Calculated results with some random noise added

approximate HSE06 run on monoclinic ZrO2 in P21/c, La on Zr's site next to La on Zr's site (remark: the host may rearrange around La_Zr–La_Zr(+2); the host may rearrange around La_Zr–La_Zr(0)) finished: transition level ε(2+/0) measured from the VBM = 0.49 eV
approximate HSE06 run on m-HfO2, (F_i–Y_Hf) defect complex (remark: the host may rearrange around Y_Hf–F_i(-1); Y_Hf–F_i can rearrange into a lower defect) finished: transition level ε(-/2-) measured from the VBM = 1.2 eV
approximate HSE06 run on ordered Hf0.5Zr0.5O2 in Pc, (Y_Hf–F_O) defect complex, alloy in an ordered configuration finished: transition level ε(+/0) measured from the VBM = 0.54 eV